A fitted model's guesses for possibly hypothetical materials (not first-principles results):

Calculations on hexagonal La₃Y₃AlGaTe₁₂ (P6₃, no. 173) with ML-r2SCAN+rVV10 yield a density of 5.8 g cm⁻³.
Calculations on cubic U₄Ir₇Zn₆ (Im3̄m, no. 229) with ML-DFT (r2SCAN) yield a density of 15 g cm⁻³.
Calculations on orthorhombic RbPbAlF₆ (Imma, no. 74) with ML-DFT (r2SCAN) yield a density of 5.0 g cm⁻³.
With ML-DFT (r2SCAN), we obtain for La3Au9In2 (Immm) a density of 13 g cm⁻³.